Surrogate-model predictions

Q: What does ML-estimated r2SCAN+rVV10 give for Pm-3m ZrRu(110) on P63/mmc InGaO3(10-12) (remark: this method failed a lab check: work of separation)?
A: The W$_{sep}$ is 3.34 J m⁻².

Q: What does ML-estimated r2SCAN+rVV10 give for V$_{3}$B$_{2}$(110) [P4/mbm] grown on PbTiO$_{3}$(210) [P4mm] (remark: this method failed a lab check: work of separation)?
A: The W$_{sep}$ is 3.32 J m⁻².

Q: What does ML-estimated r2SCAN+rVV10 give for a Ca(111) coating on ZnAl$_{2}$O$_{4}$(001) (remark: this method failed a lab check: a work of adhesion's change between two substrates)?
A: The W$_{sep}$ is 1.62 J m⁻².

Task: estimate the ML-estimated r2SCAN+rVV10 result for Ti$_{8}$C$_{5}$(01$\bar{1}$2) [R$\bar{3}$m] grown on AlTi$_{4}$N$_{3}$(0001) [P6$_{3}$/mmc].
Answer: W$_{sep}$ 3.91 J m⁻²

Task: estimate the ML-estimated r2SCAN+rVV10 result for Ti$_{2}$AlN(0001) [P6$_{3}$/mmc] grown on Rh(100) [Fm$\bar{3}$m].
Answer: W$_{sep}$ 6.5 J m⁻²

Q: What does ML-estimated r2SCAN+rVV10 give for Pt$_{2}$Si(112) [I4/mmm] grown on Na(100) [Im$\bar{3}$m]?
A: The W$_{sep}$ is 1.96 J m⁻².

Q: What does ML-estimated r2SCAN+rVV10 give for SrCO$_{3}$(001) [Pnma] grown on RbPrSe$_{2}$(10$\bar{1}$4) [R$\bar{3}$m]?
A: The W$_{sep}$ is 0.57 J m⁻².

Q: What does ML-estimated r2SCAN+rVV10 give for YRh$_{2}$(111) [Fd$\bar{3}$m] grown on ZrTe(10$\bar{1}$0) [P$\bar{6}$m2]?
A: The W$_{sep}$ is 1.96 J m⁻².